Formula	Space group	Case	Functional	Ionization potential [eV]
RaTeO4	Pbcn, no. 60	(001) surface, from the bulk band edges	ML-hybrid DFT (HSE06)	6.70
TlGdSe2	R-3m, no. 166	(01-15) surface, from the bulk band edges	ML-hybrid DFT (HSE06)	4.46
Al3BiO7	Cmcm, no. 63	(001) surface, from the bulk band edges	ML-DFT (r2SCAN)	6.91
TiGe11N16	Pm, no. 6	(10-1) surface, from the bulk band edges	ML-hybrid DFT (HSE06)	6.71
PdVO4	I41md	(110) surface, from the bulk band edges	ML-hybrid DFT (HSE06)	7.79
TaVO5	Pnma, no. 62	(010) surface, from the bulk band edges	ML-hybrid DFT (HSE06)	9.89
RbGdP4S9	P2_1, no. 4	(10-2) surface, from the bulk band edges	ML-hybrid DFT (HSE06)	6.28
K3V(PO4)2	P-3m1, no. 164	(10-10) surface, from the bulk band edges	ML-r²SCAN+U	3.98
ZnPdPt2O6	Cmmm, no. 65	(010) surface, from the bulk band edges	ML-hybrid DFT (HSE06)	5.54
C6H12Cl2SnSe2	Cmc2_1, no. 36	(110) surface, from the bulk band edges	ML-hybrid DFT (HSE06)	5.31
La2TaO5	I4/m, no. 87	(101) surface, from the bulk band edges	ML-hybrid DFT (HSE06)	4.87
CuNi2(AsO4)2	P21/c	(010) surface, from the bulk band edges	ML-r²SCAN+U	7.72
Mg2Pt3O8	P6_3mc, no. 186	(10-11) surface, from the bulk band edges	ML-hybrid DFT (HSE06)	6.95
Sr3W2O9	C2/c, no. 15	(10-2) surface, from the bulk band edges	ML-hybrid DFT (HSE06)	7.63
Sr2TiO4 (strontium orthotitanate)	Pnma, no. 62	(010) surface, from the bulk band edges	ML-DFT (r2SCAN)	5.65
Ba4Sr3CaAg8F24	P2_1/c, no. 14	(10-1) surface, from the bulk band edges	ML-r²SCAN+U	5.38
La2CuO4 (lanthanum cuprate)	Cmce, no. 64	(100) surface, from the bulk band edges	ML-hybrid DFT (HSE06)	5.97
Sr4Bi2Te	I-42d, no. 122	(110) surface, from the bulk band edges	ML-DFT (r2SCAN)	3.49
MgCdO2	R-3m	(01-12) surface, from the bulk band edges	ML-hybrid DFT (HSE06)	7.71
Th2PON	P3m1	(11-20) surface, from the bulk band edges	ML-DFT (r2SCAN)	3.74
ZnO (zinc oxide)	R3m, no. 160	(11-20) surface, from the bulk band edges	ML-DFT (r2SCAN)	6.16
MoBaO4	I-4	(100) surface, from the bulk band edges	ML-DFT (r2SCAN)	7.72
CsGeBrF2	P2_1/m, no. 11	(103) surface, from the bulk band edges	ML-hybrid DFT (HSE06)	6.18
InOF	Cmme	(001) surface, from the bulk band edges	ML-DFT (r2SCAN)	8.38
LiBe2BO4	Pnma, no. 62	(100) surface, from the bulk band edges	ML-hybrid DFT (HSE06)	7.79
HgZn4Te4Se	Imm2, no. 44	(100) surface, from the bulk band edges	ML-hybrid DFT (HSE06)	5.54
Sr2GeO4 (strontium orthogermanate)	P2_1/c, no. 14	(010) surface, from the bulk band edges	ML-DFT (r2SCAN)	4.82
TiO2 (titanium dioxide)	Pa-3, no. 205	(110) surface, from the bulk band edges	ML-DFT (r2SCAN)	7.18
Mg2ZnAs2	P4_2mc, no. 105	(110) surface, from the bulk band edges	ML-r²SCAN+rVV10	4.38
CrVO2Br2	Pmm2	(010) surface, from the bulk band edges	ML-hybrid DFT (HSE06)	6.74
Mg2Cd2TeSe3	C2, no. 5	(30-1) surface, from the bulk band edges	ML-hybrid DFT (HSE06)	6.41
SrLi3Ni7O14	P-1	(001) surface, from the bulk band edges	ML-r²SCAN+U	3.93